| compound | space group | case | functional | E_vac − E_CBM [eV] |
|---|---|---|---|---|
| In2TeS4 | I4/m | (110) surface, from the bulk band edges | ML-r²SCAN+rVV10 | 3.9 |
| KAl3F10 | Fm-3m, #225 | (2 1 1) facet, from the bulk band edges | ML-r2SCAN meta-GGA | 2.0 |
| maricite-type AgMgVO4 | - | (0 0 1) facet, from the bulk band edges | ML-r2SCAN meta-GGA | 4.0 |
| Zn9Mn3(PO4)8 | P-1 | (-111) surface, from the bulk band edges | ML-HSE06 hybrid DFT | 3.0 |
| KScSnBr6 | P-31c, #163 | (2-1-14) facet, from the bulk band edges | ML-HSE06 hybrid DFT | 3.1 |
| Ag2HgGeS4 | I-4, #82 | (1 1 2) facet, from the bulk band edges | ML-r²SCAN+rVV10 | 5.4 |
| CaLu2O4 | Pnma, #62 | (0 1 0) facet, from the bulk band edges | ML-HSE06 hybrid DFT | 0.9 |
| YMg6Sc2H3N6 | I-4, #82 | (1 1 2) facet, from the bulk band edges | ML-r2SCAN meta-GGA | 1.5 |